Surrogate-model predictions

We ran ML-r2SCAN+rVV10 on a hexagonal Ru₂B₃(10-11)/rhombohedral CdCl₂(0001) stack (remark: this method failed a lab check: work of separation) and found that its work of separation W_sep is 0.54 J m-2.
We ran ML-r2SCAN+rVV10 on a cubic Nb₃Ge(100)/GdFeO3-type SrRuO₃(010) stack and found that its work of separation W_sep is 4.62 J m-2.
When a tetragonal Ta₃B₂(100)/tetragonal InGaSb₂(112) [zincblende (110)] stack is calculated with ML-r2SCAN+rVV10 (remark: this method failed a lab check: work of separation), the work of separation W_sep is 2.04 J m-2.
We ran ML-r2SCAN+rVV10 on P6/mmm ZrB2(10-11) on Cmce BaSiN2(010) (remark: this method failed a lab check: work of separation) and found that its work of separation W_sep is 0.85 J m-2.
When a CrSi2-type NbGe₂(10-11)/trigonal Sb₂Te(0001) stack is calculated with ML-r2SCAN+rVV10, the work of separation W_sep is 1.13 J m-2.
When a tetragonal MnAl(001)/cubic Cs₂TeCl₆(100) stack is calculated with ML-r2SCAN+rVV10 (remark: this method failed a lab check: work of separation), the work of separation W_sep is 0.47 J m-2.
We ran ML-r2SCAN+rVV10 on a cubic V₃Sn(100)/orthorhombic Sr₂Ge(100) stack (remark: this method failed a lab check: work of separation) and found that its work of separation W_sep is 1.68 J m-2.
We ran ML-r2SCAN+rVV10 on a D03 Fe₃Si(111)/hexagonal InN(10-10) stack (remark: this method failed a lab check: work of separation) and found that its work of separation W_sep is 3.41 J m-2.
We ran ML-r2SCAN+rVV10 on an orthorhombic Ag₂SO₄(001)/tetragonal BaCu₂O₂(100) stack and found that its work of separation W_sep is 1.03 J m-2.
We ran ML-r2SCAN+rVV10 on an orthorhombic AgCuS(001)/cubic Ge(111) stack and found that its work of separation W_sep is 1.74 J m-2.
We ran ML-r2SCAN+rVV10 on a face-centered cubic Al(100)/hexagonal AgCoO₂(0001) stack (remark: this method failed a lab check: work of separation) and found that its work of separation W_sep is 2.37 J m-2.
We ran ML-r2SCAN+rVV10 on a trigonal SiTe₂(0001)/tetragonal Nb₄O₅(100) stack and found that its work of separation W_sep is 2.39 J m-2.
When a tetragonal VNi₃(001)/orthorhombic Zr₃AlN(021) stack is calculated with ML-r2SCAN+rVV10, the work of separation W_sep is 4.45 J m-2.
When P-6m2 NbN(10-11) on P21/m HfSe3(10-1) is calculated with ML-r2SCAN+rVV10 (remark: this method failed a lab check: work of separation), the work of separation W_sep is 2.92 J m-2.
We ran ML-r2SCAN+rVV10 on a cubic K₂SnCl₆(111)/InSe(0001) [P6₃/mmc] stack and found that its work of separation W_sep is 0.23 J m-2.
When F-43m GaN(110) on I4/mmm Ba2ZrO4(001) is calculated with ML-r2SCAN+rVV10, the work of separation W_sep is 0.93 J m-2.
When SiC(11−20) (4H structure) covered by Pt(001) is calculated with ML-r2SCAN+rVV10 (remark: this method failed its lab check), the work of separation W_sep is 3.99 J m-2.
We ran ML-r2SCAN+rVV10 on a cubic TmAu(100)/face-centered cubic Pt(100) stack and found that its work of separation W_sep is 5.16 J m-2.
When ZnAl₂O₄(001) (spinel structure) covered by Au(001) is calculated with ML-r2SCAN+rVV10 (remark: this method failed a lab check: a work of adhesion's change between two substrates), the work of separation W_sep is 0.78 J m-2.
When P63/mmc Cr2AlC(10-10) on Fm-3m AcH2(110) is calculated with ML-r2SCAN+rVV10, the work of separation W_sep is 1.35 J m-2.
We ran ML-r2SCAN+rVV10 on a hexagonal PdTe(10-11)/orthorhombic RuB₂(100) stack and found that its work of separation W_sep is 2.54 J m-2.
When a cubic Rb₂Te(110)/B1 CdO(100) stack is calculated with ML-r2SCAN+rVV10, the work of separation W_sep is 0.41 J m-2.
When F-43m InAs(100) on P63/mmc MoTe2(0001) is calculated with ML-r2SCAN+rVV10, the work of separation W_sep is 0.34 J m-2.
When an antifluorite Ir₂P(110)/orthorhombic Bi₂SiO₅(100) stack is calculated with ML-r2SCAN+rVV10 (remark: this method failed a lab check: work of separation), the work of separation W_sep is 1.67 J m-2.